Machine-learned estimates follow: all values approximate what the named method would give, and none is a calculation or measurement. Some random noise has been added.

When the dopant-decorated vacancy Zn4V in Si (remark: all defects neutral) is treated with surrogate HSE06, the overall binding energy is 6.68 eV.
For reference, the surrogate r2SCAN relaxed work of adhesion for the Mo(110)/BaO-ended cubic perovskite-type BaTiO3(001) interface after the addition of 4.7 atoms/nm² of C (remark: not checked against measurements) is 0.7 J/m2.
Surrogate r2SCAN predicts the interfacial work of separation for an interface holding Mn at 13.1 atoms per nm² between Sn(100) and rock salt-type BaO(001) (remark: not checked against measurements) to be 1.5 J/m².
In the case of a single Ta interstitial in the first coordination shell of substitutional Ti on the N site in orthorhombic Si2N2O (remark: all defects neutral), the pair binding energy from surrogate HSE06 is 4.31 eV.
The predicted overall cluster binding energy (all species neutral, positive when more stable than the fully separated parts) for a dopant-vacancy complex of composition In2BeV in germanium, using surrogate HSE06, is about 2.67 eV.
The defect binding energy (pair and separate parts all uncharged, positive means bound) for the S-on-O substitution as a nearest neighbour of the Ta_i defect in cuprite Cu2O, according to surrogate HSE06, is 0.24 eV.
When a layer of Co(0001) on a substrate of Ti-ended Mn5Si3-type Ti5Si3(0001) with 10.5 B atoms per square nanometre sandwiched between them (remark: this method has passed no lab check, and failed one on pairs that react) is treated with surrogate r2SCAN+rVV10, the separation energy per unit area (after relaxation, impurity kept on the side that minimizes the energy) is about 3.87 J/m².
The surrogate HSE06 value of the incremental interstitial binding energy for the Ga2V complex in germanium after capturing an extra O atom between lattice sites (remark: all defects neutral) is 2.7 eV.
This section concerns KBr(001) (rock salt structure) covered first with Mn at an areal density of 5.3 nm^-2 and then with Rh(111) (remark: this method failed a lab check: a work of adhesion's change between two substrates), whose separation energy per unit area (after relaxation, impurity kept on the side that minimizes the energy) in surrogate r2SCAN+rVV10 is 1.0 J/m2.
